Surrogate-model predictions for materials that may not exist.

TiHf2C3 (P-3m1), (10-12) slab by ML-DFT-r2SCAN -> adsorption energy of CO by r2SCAN -1.47 eV
Rh8In7Cr2Zn14Sc (Pmmm) by ML-DFT-r2SCAN -> plasma frequency 3.02 eV
Nb3VFe9Ge3B4 (P3m1) by ML-DFT-r2SCAN -> formation energy -0.26 eV per atom
InP0.1875As0.8125/In0.6875Ga0.3125As0.8125P0.1875 heterojunction, coherently strained to (001)-oriented InP by ML-HSE06+SOC (remark: this method failed a lab check) -> hole barrier from the first layer into the second 0.10 eV
CaZrO3/NaNbO3 heterojunction, coherently strained to (001)-oriented PrScO3 by an ML model of a dielectric-dependent hybrid+SOC (remark: this method failed a lab check) -> hole barrier from the first layer into the second -0.63 eV
Re2B3 (R-3m), (10-11) slab by ML-r2SCAN+rVV10 -> work function 5.13 eV
CoY2Se (Cmcm) by ML-r2SCAN+rVV10 -> estimated band gap 0.00 eV
Al16CaSrBa9 (P1) by ML-DFT-r2SCAN -> bulk modulus 31.4 GPa
Be4P2Te (P42/nmc) by ML-r2SCAN+rVV10 -> mean electron effective mass 0.34 electron masses
ScLiRaSe3 (R-3m) by ML-DFT-r2SCAN -> estimated band gap 1.53 eV
fcc Au, dilute solid solution of yttrium by ML-DFT-r2SCAN -> heat of solution from its element -2.72 eV
single-layer ZrS3/graphite interface by ML-r2SCAN+rVV10 -> unrelaxed work of separation 0.32 J/m²
CsNdTeSe (R3m), neutral Se vacancy, Se-rich by ML-r2SCAN+rVV10 -> formation energy 4.95 eV
LaLi2NaP2 (P-3m1) by ML-DFT-r2SCAN -> shear modulus 42.6 GPa
film of orthorhombic Cu2SnTe3 (101) on orthorhombic Si2N2O (110) by ML-r2SCAN+rVV10 with HSE06 band edges (remark: this method failed a lab check) -> electron barrier 4.26 eV
melt-quenched amorphous 47.2Al2O3–41.5La2O3–11.3SiO2 (mol%) by ML-DFT-r2SCAN (remark: a learned potential made the glass) -> formation energy -3.39 eV/atom